compound & theory & remark & n-type Schottky barrier [eV] \\
\hline
1L MoSSe (S side down)/Ti$_3$C$_2$Cl$_2$ & ML-r2SCAN+rVV10 with HSE06 band edges & this method failed a lab check & 0.31 \\